ML-r2SCAN + spin-orbit coupling gives SrBi2F12 [P-1] a band gap Eg including spin-orbit coupling (r2SCAN) of 3.4 eV.

ML-r2SCAN + spin-orbit coupling gives rhombohedral Na4MnH6 [R-3c, No. 167] a band gap Eg including spin-orbit coupling (r2SCAN) of 0.7 eV.

ML-r2SCAN + spin-orbit coupling gives monoclinic Ba6Sr2Nb3Se8Br20 [Cm, No. 8] a band gap Eg including spin-orbit coupling (r2SCAN) of 0.8 eV.

ML-r2SCAN + spin-orbit coupling predicts that rhombohedral CdBi2PdO6 [R3, No. 146] has a band gap Eg including spin-orbit coupling (r2SCAN) of 1.0 eV.

ML-r2SCAN + spin-orbit coupling predicts that RaBa2(PO4)2 [R-3m] has a band gap Eg including spin-orbit coupling (r2SCAN) of 5.9 eV.

ML-r2SCAN + spin-orbit coupling predicts that monoclinic ordered Cs2Ba0.5Sr0.5Zn2Se4 [Cc, No. 9] has a band gap Eg including spin-orbit coupling (r2SCAN) of 2.4 eV.

ML-r2SCAN + spin-orbit coupling predicts that monoclinic Ge12H9Cl2N5OBa2 [C2/c, No. 15] has a band gap Eg including spin-orbit coupling (r2SCAN) of 2.1 eV.

ML-r2SCAN + spin-orbit coupling gives monoclinic AgHfO(AsO4) [C2/c, No. 15] a band gap Eg including spin-orbit coupling (r2SCAN) of 2.4 eV.

ML-r2SCAN + spin-orbit coupling gives Mg8Ga4AsP3N16 [Pca21] a band gap Eg including spin-orbit coupling (r2SCAN) of 2.6 eV.

ML-r2SCAN + spin-orbit coupling gives monoclinic BaAg2GeTe3O [Cm, No. 8] a band gap Eg including spin-orbit coupling (r2SCAN) of 0.4 eV.

ML-r2SCAN + spin-orbit coupling gives monoclinic N18H16 [C2/c, No. 15] a band gap Eg including spin-orbit coupling (r2SCAN) of 4.2 eV.

ML-r2SCAN + spin-orbit coupling gives rhombohedral SrAl2GeO6 [R-3, No. 148] a band gap Eg including spin-orbit coupling (r2SCAN) of 5.3 eV.

ML-r2SCAN + spin-orbit coupling predicts that orthorhombic Na2P3 [Fmmm, No. 69] has a band gap Eg including spin-orbit coupling (r2SCAN) of 0.6 eV.

ML-r2SCAN + spin-orbit coupling gives trigonal KAgPtF6 [P-31c, No. 163] a band gap Eg including spin-orbit coupling (r2SCAN) of 2.5 eV.

ML-r2SCAN + spin-orbit coupling gives RbVS2 [I4] a band gap Eg including spin-orbit coupling (r2SCAN) of 0.6 eV.

ML-r2SCAN + spin-orbit coupling predicts that Cs2AgB3F12 [R-3m] has a band gap Eg including spin-orbit coupling (r2SCAN) of 4.5 eV.

ML-r2SCAN + spin-orbit coupling predicts that orthorhombic ordered K0.5Li0.5TlWO4 [I212121, No. 24] has a band gap Eg including spin-orbit coupling (r2SCAN) of 4.0 eV.

ML-r2SCAN + spin-orbit coupling gives orthorhombic TlBaAsS4 [Pnma, No. 62] a band gap Eg including spin-orbit coupling (r2SCAN) of 1.8 eV.

ML-r2SCAN + spin-orbit coupling predicts that C15H13ClO5 [P-1] has a band gap Eg including spin-orbit coupling (r2SCAN) of 2.5 eV.

ML-r2SCAN + spin-orbit coupling gives tetragonal Y2Ag2Sb2TeSe6 [P-421m, No. 113] a band gap Eg including spin-orbit coupling (r2SCAN) of 0.3 eV.

ML-r2SCAN + spin-orbit coupling gives rhombohedral K2HgBe2F8 [R-3, No. 148] a band gap Eg including spin-orbit coupling (r2SCAN) of 3.9 eV.

ML-r2SCAN + spin-orbit coupling gives rhombohedral AgKSn2O3 [R-3m, No. 166] a band gap Eg including spin-orbit coupling (r2SCAN) of 1.0 eV.

ML-r2SCAN + spin-orbit coupling predicts that monoclinic NaCu2SiSbS5 [Cm, No. 8] has a band gap Eg including spin-orbit coupling (r2SCAN) of 1.5 eV.

ML-r2SCAN + spin-orbit coupling predicts that orthorhombic CaLa2Se4 [Pnma, No. 62] has a band gap Eg including spin-orbit coupling (r2SCAN) of 1.7 eV.